These notes report only estimates from a machine-learned model of what the named methods would give, not calculations or measurements. Some random noise has been added.

Note that the ML-estimated r2SCAN+rVV10 relaxed film-substrate work of separation for the Bi(0001)/Nb2O5(111) (B-type pentoxide structure) junction incorporating Zr at an areal density of 11.9 nm^-2 (remark: this method failed a lab check: a work of adhesion's change between two substrates) is 2.24 J/m^2.
The value we adopt for the ML-estimated DFT-r2SCAN separation energy per unit area (after relaxation, impurity kept on the side that minimizes the energy) of W2C(101) (ζ-Fe2N structure) coated with RuAl(110), with 8.2e14 atoms/cm² of Mg at the boundary (remark: not checked against measurements) is about 2.1 J/m^2.
According to ML-estimated DFT-r2SCAN, the film-substrate work of separation (including relaxation, with the impurity remaining on the surface where it is more stable) for a layer of Ir(111) on a substrate of Sr-ended SrHfO3(010) (orthorhombic perovskite structure) with P at an areal density of 10.0 nm^-2 sandwiched between them (remark: not checked against measurements) equals 0.3 J/m^2.
For the relaxed work of separation (impurity left on the energetically preferred surface) for a layer of Au(111) on a substrate of Nb-ended NbB2(0001) (aluminium diboride structure) with an amount of F equivalent to 1/2 ML sandwiched between them (remark: this method has passed no lab check, and failed one on pairs that react), the ML-estimated r2SCAN+rVV10 value is about 1.6 J/m^2.
Based on ML-estimated DFT-r2SCAN, the relaxed separation energy per unit area for Li2O(110) (antifluorite structure) coated with Zn(0001), with 11.9 atoms/nm² of B at the boundary (remark: not checked against measurements) is estimated at 0.9 J/m^2.
Turning to an interface holding B at an areal density of 13.0 nm^-2 between Ta(110) and TiB(101) (FeB structure) (remark: not checked against measurements), the ML-estimated DFT-r2SCAN relaxed work of adhesion amounts to 4.8 J/m^2.
For the relaxed separation work of the Nb(110)-on-Zr-ended CaZrO3(010) (orthorhombic perovskite structure) interface carrying P impurities at 5.5e14 cm⁻² (remark: this method failed a lab check: a work of adhesion's change between two substrates), ML-estimated r2SCAN+rVV10 yields about 0.7 J/m^2.
Note on the K(110)/YB6(111) (calcium hexaboride structure) stack with O at a coverage of 1.50 ML between the layers (remark: not checked against measurements): work of separation (relaxed separated slabs minus the joined interface, per unit area, with the impurity on its preferred side) with ML-estimated DFT-r2SCAN is 1.2 J/m^2.
This section concerns the Ag(111)/Ta-ended TaN(0001) (ε-TaN structure) junction incorporating 0.23 ML of O (remark: not checked against measurements), whose interfacial work of separation (both surfaces relaxed, impurity retained by the one that binds it more strongly) in ML-estimated DFT-r2SCAN is 1.7 J/m^2.
The entry for an interface holding 5.3 N atoms per square nanometre between Cr(110) and YSi(111) (CrB structure) (remark: this method has passed no lab check, and failed one on pairs that react) records the ML-estimated r2SCAN+rVV10 relaxed work of separation (impurity left on the energetically preferred surface) as about 2.6 J/m^2.
The relaxed separation work for the Au(111)/Nb-ended NbB2(0001) (aluminium diboride structure) boundary decorated with 6.0 atoms/nm² of C (remark: this method has passed no lab check, and failed one on pairs that react), according to ML-estimated r2SCAN+rVV10, is 2.97 J/m^2.
Entry for Pt(111)/ReO3(110) (rhenium trioxide structure) with 6.3 atoms of O per square nanometre between film and substrate (remark: not checked against measurements): ML-estimated DFT-r2SCAN relaxed work of separation (cost per unit area of detaching the film, with the impurity on the more favourable face) = about 0.24 J/m^2.
The value we adopt for the ML-estimated DFT-r2SCAN work of separation (relaxed separated slabs minus the joined interface, per unit area, with the impurity on its preferred side) of the Cd(0001)/SnO(001) (litharge structure) junction incorporating 11.3 atoms/nm² of S (remark: not checked against measurements) is 0.0 J/m^2.
ML-estimated DFT-r2SCAN puts the interfacial work of separation for In(101) on ScB2(10-11) (aluminium diboride structure) with 1.1e15 Cl atoms per square centimetre where the two meet (remark: not checked against measurements) at 0.5 J/m^2.
